Surrogate-model predictions

At the surrogate HSE06 level, the complex formed by vanadium in an interstitial position and antimony substituting for gallium in monoclinic Ga2O3 (remark: shallow levels aren't counted) shows a transition level above valence band (+4/+3) of 2.56 eV. At the ML-predicted HSE06 level, Ag replacing a Ge atom paired with interstitial Ge in α-Ge (remark: shallow levels aren't counted) shows a ε(+1/0) above the valence band maximum of 0.47 eV. At the estimated HSE06 level, Lu on the C site paired with an O_C substitution in zinc-blende SiC shows a complex binding energy for total charge 0 of 1.78 eV. At the ML-HSE06 level, Mn substituting for Hf paired with interstitial H in polar orthorhombic HfO2 in Pca21 shows a binding energy associated with Mn_Hf(+2) + H_i(+1) → Mn_Hf–H_i(+3) of -0.07 eV. According to ML-estimated HSE06, vacancy-mediated S_O (V_O partner) in charge state +2 in wurtzite BeO has a diffusion barrier of 2.65 eV. At the ML-estimated HSE06 level, Al on W's site next to interstitial Fe in bulk 2H-WSe2 shows a complex binding energy for total charge +1 of 1.38 eV. At the ML-estimated HSE06 level, the H interstitial adjacent to substitutional Te on the O site in c-In2O3 (remark: shallow levels aren't counted) shows a transition level below conduction band (+5/+3) of 2.11 eV. At the estimated HSE06 level, Li at an interstitial site immediately neighbouring a single O interstitial in α-quartz SiO2 shows a binding energy (positive if they attract) (Fermi level at mid-gap) of 2.14 eV. According to surrogate HSE06, P on Al's site next to a vacancy of Al in wurtzite AlN has a binding energy (positive if they attract) (P_Al(+2) + v_Al(0) → P_Al–v_Al(+2)) of 0.73 eV. According to estimated HSE06, Ta on interstitial sites carrying total charge +5 in Y3Al5O12 (garnet) has an activation energy for migration of 1.79 eV. At the ML-predicted HSE06 level, a single F atom replacing O directly beside the Cu_Hf substitutional defect in Hf0.5Zr0.5O2 in hafnia's polar orthorhombic form, with Hf and Zr in alternate (001) planes shows an energy released by the reaction Cu_Hf(-3) + F_O(+1) → Cu_Hf–F_O(-2) of 1.13 eV. At the ML-estimated HSE06 level, Ca on Zr's site next to In on Zr's site in monoclinic ZrO2 (remark: shallow levels aren't counted) shows a ε(-1/-3) above the valence band maximum of 1.67 eV. According to surrogate HSE06, the nearest-neighbour configuration of Te at a site normally held by Si and a single Cr interstitial in diamond cubic Si in Fd-3m has a binding energy at E_F = the conduction band's bottom of 0.75 eV. According to surrogate HSE06, B on C's site next to interstitial Fe in C in Fd-3m has a fixed-charge binding energy for B_C(-1) + Fe_i(+2) → B_C–Fe_i(+1) of 2.97 eV. According to ML-predicted HSE06, the As_Ti-Mo_Sr complex in tetragonal SrTiO3 in I4/mcm (remark: shallow levels aren't counted) has a transition level for +2/0 relative to the VBM of 2.87 eV. According to surrogate HSE06, the K_Cu-Si_Cu pair in cuprite (Cu2O) has an energy lowering upon pairing, K_Cu(0) + Si_Cu(+1) → K_Cu–Si_Cu(+1) of 0.31 eV.